Rough figures, taken from calculations and perturbed at random

crystal; symmetry; system; theory; remark; result
monoclinic HfO2; P21/c; F on O's site next to interstitial N; approximate HSE06; F_O–N_i can rearrange into a lower defect; (+4/+3) CTL above the VBM 0.88 eV
tetragonal rutile stannic oxide; -; complex formed by N substituting for O and N substituting for O; approximate HSE06; -; association energy for (N_O-N_O)^{+3} from N_O^{0} + N_O^{+3} (> 0 is attractive) 3.44 eV
ZB gallium(III) arsenide; -; complex formed by Si substituting for As and Zn substituting for Ga; approximate HSE06; -; acceptor ionization energy (0/-1) -0.28 eV
beta-silicon nitride; -; complex formed by Hf substituting for Si and Si on the N site; approximate HSE06; -; association energy for (Hf_Si-Si_N)^{0} from Hf_Si^{0} + Si_N^{0} (> 0 is attractive) 0.62 eV
α-Al2O3; R-3c; Mg on Al's site next to Si on Al's site; approximate HSE06; some electrons of Mg_Al–Si_Al(-4) may be the host's own; (-2/-4) CTL below the CBM -0.21 eV
zirconium orthosilicate (ZrSiO4); I41/amd, #141; Al substituting for Si; approximate HSE06; -; (+1/0) CTL above the VBM 0.18 eV
zinc-blende InP; F-43m; Mg on In's site next to a vacancy of In; approximate HSE06; "Mg_In–v_In can rearrange into a lower defect; v_In can rearrange into a lower defect"; association energy for (Mg_In-V_In)^{-3} from Mg_In^{-1} + V_In^{-2} (> 0 is attractive) 0 eV
cubic indium(III) oxide; -; complex formed by Ge substituting for In and Ti substituting for In; approximate HSE06; -; association energy for Fermi level at the conduction band minimum (> 0 is attractive) -0.61 eV
anatase (titania); -; complex formed by Y substituting for Ti and Y substituting for Ti; approximate HSE06; "the host may rearrange around Y_Ti–Y_Ti(+2); the host may rearrange around Y_Ti–Y_Ti(+1)"; (+2/+1) CTL above the VBM 0.63 eV
alpha-quartz silicon dioxide; -; complex formed by S substituting for O and interstitial K; approximate HSE06; S_O–K_i(+1) is lower with its parts further apart; association energy for (S_O-K_i)^{+1} from S_O^{0} + K_i^{+1} (> 0 is attractive) -0.44 eV
2H-WSe2; P63/mmc; W vacancy; approximate HSE06; -; acceptor ionization energy (0/-1) 0.39 eV
rock-salt magnesia; -; N substituting for O; approximate HSE06; -; (+1/0) CTL above the VBM 1.67 eV
rhombohedral yttrium oxyfluoride; -; H_i migration, q = +1; approximate r2SCAN; -; E_mig within the (0 0 1) plane 0.07 eV
wurtzite AlN; P63mc; Be on Al's site next to C on N's site; approximate HSE06; -; (-1/-2) CTL above the VBM 2.9 eV
4H-silicon carbide; P63mc, #186; complex formed by S substituting for C and Ti substituting for Si; approximate HSE06; -; association energy for (S_C-Ti_Si)^{+1} from S_C^{+1} + Ti_Si^{0} (> 0 is attractive) 1.74 eV
B4 zinc(II) oxide; -; complex formed by Al substituting for Zn and Si substituting for Zn; approximate HSE06; -; association energy for neutral pair from neutral constituents (> 0 is attractive) -1.09 eV
hexagonal gallium(III) nitride; -; complex formed by Be substituting for Ga and a N-site vacancy; approximate HSE06; -; (+2/0) CTL above the VBM 1.04 eV
diamond-cubic carbon; -; Ca_i migration, q = +2, unpaired electrons: 2; approximate r2SCAN; "In r2SCAN a form with the displaced host atom further from the guest, or the host further rearranged, lies up to 0.6 eV below the lowest compact form; If the spin changes on the way, to 0 unpaired electrons, the barrier in r2SCAN could be as low as 2.29 eV, or lower if opposite spins part; If the spin changes on the way, to 0 unpaired electrons, the barrier in HSE06 could be as low as 2.50 eV, or lower if opposite spins part"; barrier to long-range migration in three dimensions 2.8 eV
ordered crystalline IGZO; -; interstitial vanadium diffusion, q = +4, unpaired electrons: 1; approximate HSE06; In r2SCAN a form with the displaced host atom further from the guest, or the host further rearranged, lies up to 0.4 eV below the lowest compact form; [0 1 0] migration barrier 1.05 eV
monoclinic ZrO2; P21/c; Nb on Zr's site next to interstitial O; approximate HSE06; Nb_Zr–O_i(+1) is lower with its parts further apart; (+1/-1) CTL above the VBM 2.15 eV
HZO (HfZrO4); Pc, #7; complex formed by F substituting for O and Y substituting for Zr, chemically ordered alloy; approximate HSE06; -; association energy for neutral pair from neutral constituents (> 0 is attractive) 5.1 eV
zinc-blende SiGe; -; complex formed by C substituting for Si and a Si-site vacancy, chemically ordered alloy; approximate HSE06; "C_Si–v_Si can rearrange into a lower defect; C_Si(0) can rearrange into a lower defect"; association energy for (C_Si-V_Si)^{+1} from C_Si^{0} + V_Si^{+1} (> 0 is attractive) -0.05 eV
silicon-I; -; complex formed by substitutional C and a lattice vacancy; approximate HSE06; the host may rearrange around v_Si(-2); association energy for (C_Si-V_Si)^{-2} from C_Si^{0} + V_Si^{-2} (> 0 is attractive) 0.38 eV
cuprite (copper(I) oxide); -; complex formed by Cl substituting for O and interstitial H; approximate HSE06; "the host may rearrange around Cl_O(-1); the host may rearrange around H_i(-1)"; association energy for (Cl_O-H_i)^{-2} from Cl_O^{-1} + H_i^{-1} (> 0 is attractive) 0.84 eV